an ML model of a learned potential predicts that a-SiSe (atomic ratio Si:Se = 28:72) has a dens. of 3.16 g/cc.
an ML model of a learned potential gives amorphous Ge17Si19As17Te35Se12 a dens. of 4.48 g/cc.
an ML model of a learned potential predicts that a-Si–Sr–O (29.3 at.% Si, 6 at.% Sr and 64.7 at.% O) has a dens. of 2.61 g/cc.
an ML model of a learned potential gives a-AsTeSe (atomic ratio As:Te:Se = 10:77:13) a dens. of 5.58 g/cc.
an ML model of a learned potential gives a-Al–Ga–La–O (15.2 at.% Al, 14 at.% Ga, 10.8 at.% La and 60 at.% O) a dens. of 4.45 g/cc.
an ML model of a learned potential predicts that a-Al–Si–Ti–O (16.6 at.% Al, 11.9 at.% Si, 7.6 at.% Ti and 63.9 at.% O) has a dens. of 2.79 g/cc.
an ML model of a learned potential predicts that a-Si–Al–Sc–O–N (19.7 at.% Si, 11.7 at.% Al, 6.4 at.% Sc, 53.5 at.% O and 8.7 at.% N) has a dens. of 2.76 g/cc.
an ML model of a learned potential gives a-Mg–Al–Si–O (27.4 at.% Mg, 14.8 at.% Al, 2.7 at.% Si and 55.1 at.% O) a dens. of 2.88 g/cc.